Compound; Symmetry; Method; Result
tetragonal BaIrSn; #129; ML-r²SCAN; reflectance at 633 nm 45 %
monoclinic SbH₅ (100); #15; ML-r²SCAN+rVV10; predicted surface bandgap E_g 3.5 eV
Pnnm CaBr₂ (100) with a P4̄2m AgIn₅Se₈ (001) overlayer, lattice match 3; -; ML-r²SCAN+rVV10; minimum interfacial distance 2.9 Å
hexagonal Zr₃Co₂Au₃; #189; ML-r²SCAN; Curie–Weiss temperature 142 K